Estimated by a model fitted to DFT

## YGe (001)/LuPO$_{4}$ (110) stack
ML-estimated r2SCAN+rVV10 results
remark: this method failed a lab check: work of separation
interfacial work of separation: 0.9 J/m^2

## Cr (100)/WB$_{2}$ (0001) stack
ML-estimated r2SCAN+rVV10 results
interfacial work of separation: 4.5 J/m^2